Estimated by a model fitted to DFT

At the ML-estimated r2SCAN+rVV10 level, orthorhombic Ru5Si3(010) on top of tetragonal Zr2Ni(101) shows an ideal work of separation of 4.68 J/m². At the ML-estimated r2SCAN+rVV10 level, Pt3Sn(111) on MoC(10−10) (tungsten carbide structure) (remark: this method has passed no lab check, and failed one on pairs that react) shows an ideal work of separation of 3.19 J/m². According to ML-estimated r2SCAN+rVV10, I4/mcm Ni2B(110) on F-43m BP(110) (remark: this method failed a lab check: work of separation) has an ideal work of separation of 3.11 J/m². At the ML-estimated r2SCAN+rVV10 level, orthorhombic AlTaO4(010) on top of orthorhombic Ca2Ge(100) shows an ideal work of separation of 1.44 J/m². According to ML-estimated r2SCAN+rVV10, Pnma YCuS2(100) on Pm-3m BaZrO3(100) has an ideal work of separation of 0.86 J/m². At the ML-estimated r2SCAN+rVV10 level, Pmmn Cu3Ge(001) on Cmcm ScGe(111) shows an ideal work of separation of 2.04 J/m². At the ML-estimated r2SCAN+rVV10 level, P4/mbm V3B2(100) on I4/mcm AgAuF4(101) (remark: this method failed a lab check: work of separation) shows an ideal work of separation of 3.88 J/m². According to ML-estimated r2SCAN+rVV10, rhombohedral Ba3As2O8(0001) on top of β-K2SO4(100) has an ideal work of separation of 0.73 J/m². According to ML-estimated r2SCAN+rVV10, I-4 Zr3Te(110) on Cmcm Sr2Ta2O7(010) (remark: this method failed a lab check: work of separation) has an ideal work of separation of 1.55 J/m². At the ML-estimated r2SCAN+rVV10 level, P63/mmc Tc(0001) on F-43m CdTe(111)B (remark: this method failed a lab check: work of separation) shows an ideal work of separation of 1.93 J/m². According to ML-estimated r2SCAN+rVV10, cubic ZrB12(111) on top of α-Ti3SiC2(0001) has an ideal work of separation of 8.18 J/m². At the ML-estimated r2SCAN+rVV10 level, fcc Pd(100) on top of GaSe(0001) (P63/mmc) (remark: this method failed a lab check: work of separation) shows an ideal work of separation of 1.13 J/m². According to ML-estimated r2SCAN+rVV10, Zn(0001) on MgGa2O4(001) (spinel structure) (remark: this method failed a lab check: a work of adhesion's change between two substrates) has an ideal work of separation of 0.57 J/m². At the ML-estimated r2SCAN+rVV10 level, tetragonal CuInSe2(103) on top of zinc-blende BeTe(110) shows an ideal work of separation of 0.45 J/m². At the ML-estimated r2SCAN+rVV10 level, rhombohedral PtTe(0001) on top of orthorhombic CrB(010) shows an ideal work of separation of 2.2 J/m². According to ML-estimated r2SCAN+rVV10, Ni(001) on YOF(0001) (rhombohedral oxyfluoride structure) (remark: this method failed a lab check: a work of adhesion's change between two substrates) has an ideal work of separation of 0.67 J/m². According to ML-estimated r2SCAN+rVV10, C40 TaGe2(0001) on top of rhombohedral Sb(0001) has an ideal work of separation of 1.17 J/m². According to ML-estimated r2SCAN+rVV10, Ce(111) on Zr-ended CaZrO3(010) (orthorhombic perovskite structure) (remark: this method failed a lab check: a work of adhesion's change between two substrates) has an ideal work of separation of 1.75 J/m². According to ML-estimated r2SCAN+rVV10, hexagonal WC(10-10) on top of rhombohedral RbLuS2(0001) (remark: this method failed a lab check: work of separation) has an ideal work of separation of 0.49 J/m². At the ML-estimated r2SCAN+rVV10 level, P4/mbm Hf3Si2(110) on Pbam Y4C5(010) shows an ideal work of separation of 3.8 J/m². According to ML-estimated r2SCAN+rVV10, orthorhombic Fe3C(010) on top of trigonal IrGe4(0001) has an ideal work of separation of 3.32 J/m². At the ML-estimated r2SCAN+rVV10 level, rhombohedral Bi(01-15) on top of cubic ZnSe(110) (remark: this method failed a lab check: work of separation) shows an ideal work of separation of 0.34 J/m². At the ML-estimated r2SCAN+rVV10 level, the interface between Be(0001) and aluminium diboride-structured MgB2(10−11) (remark: this method has passed no lab check, and failed one on pairs that react) shows an ideal work of separation of 2.6 J/m². At the ML-estimated r2SCAN+rVV10 level, R-3 ZnPdF6(0001) on R-3m Ba3P2O8(0001) shows an ideal work of separation of 0.8 J/m².